A fitted model's guesses for known or invented materials

We ran ML-r²SCAN+rVV10 on Y6SnPoTe5Pd (C2/m, monoclinic) and found that its shear modulus is 30 GPa.

When HfPd6Al5 (Immm, orthorhombic) is calculated with ML-r2SCAN meta-GGA, the shear modulus is 48 GPa.

When KC2 (Pbca, orthorhombic) is calculated with ML-r2SCAN meta-GGA, the shear modulus is 17 GPa.

When AcIrAsO (P4/nmm) is calculated with ML-r2SCAN meta-GGA, the shear modulus is 53 GPa.

We ran ML-r2SCAN meta-GGA on Rb2OsO4 (I4/mmm, tetragonal) and found that its shear modulus is 37 GPa.

We ran ML-r2SCAN meta-GGA on HfCo2SiB (I4mm, tetragonal) and found that its shear modulus is 146 GPa.

We ran ML-r2SCAN meta-GGA on Ti3PdRh (P4/mmm, tetragonal) and found that its shear modulus is 57 GPa.

When Tl3SmP2S8 (P2_1/c, monoclinic) is calculated with ML-r²SCAN+rVV10, the shear modulus is 12 GPa.